Machine-learning estimates, not calculations

CaCu5-type ThIr₅ (10-10) on top of orthorhombic Pd₇Se₄ (110) | surrogate r²SCAN+rVV10 | work of interfacial separation: 3.6 J m-2
P21/c HfO2(10-1) on P-3m1 CaMg2As2(10-11) | surrogate r²SCAN+rVV10 | work of interfacial separation: 1.3 J m-2
orthorhombic FeAl₆ (111) on top of hexagonal NbSi₂ (10-10) | surrogate r²SCAN+rVV10 | work of interfacial separation: 2.9 J m-2
tetragonal ZrSiS (001) on top of orthorhombic ZnSiN₂ (010) | surrogate r²SCAN+rVV10 (remark: this method failed a lab check: work of separation) | work of interfacial separation: 1.8 J m-2
Pm-3m AuZn(110) on P-62m Pt2Ge(10-10) | surrogate r²SCAN+rVV10 | work of interfacial separation: 2.8 J m-2
tetragonal W₅Si₃ (101) on top of rhombohedral RhF₃ (01-12) | surrogate r²SCAN+rVV10 (remark: this method failed a lab check: work of separation) | work of interfacial separation: 3 J m-2
P-1 Ca2V2O7(001) on P63/mmc WSe2(0001) | surrogate r²SCAN+rVV10 | work of interfacial separation: 0.3 J m-2
AgMg(110) on Ti-ended Ti2SC(0001) (211 MAX structure) | surrogate r²SCAN+rVV10 (remark: this method has passed no lab check, and failed one on pairs that react) | work of separation (WoS): 2.9 J m-2
Sr-terminated SrZrO₃ (010)/Re (0001) interface | surrogate r²SCAN+rVV10 (remark: this method failed a lab check: a work of adhesion's change between two substrates) | work of separation (WoS): 1 J m-2
fcc Al (100) on top of zinc-blende ZnTe (100) | surrogate r²SCAN+rVV10 (remark: this method failed a lab check: work of separation) | work of interfacial separation: 0.7 J m-2
cubic MgAg (100) on top of rhombohedral Sb (0001) | surrogate r²SCAN+rVV10 | work of interfacial separation: 0.9 J m-2
hexagonal Nb₃Se₄ (11-20) on top of orthorhombic PdGe (101) | surrogate r²SCAN+rVV10 | work of interfacial separation: 1.2 J m-2
cubic YH₂ (111) on top of B2 TiTc (110) | surrogate r²SCAN+rVV10 | work of interfacial separation: 2.5 J m-2
Cmcm Y3Ge4(001) on Im-3m W(100) | surrogate r²SCAN+rVV10 | work of interfacial separation: 3.5 J m-2
SrHfO₃ (001)/Sr (001) interface | surrogate r²SCAN+rVV10 (remark: this method failed a lab check: a work of adhesion's change between two substrates) | work of separation (WoS): 1 J m-2
bcc Nb (111) on top of orthorhombic ScGe₂ (021) | surrogate r²SCAN+rVV10 | work of interfacial separation: 3.8 J m-2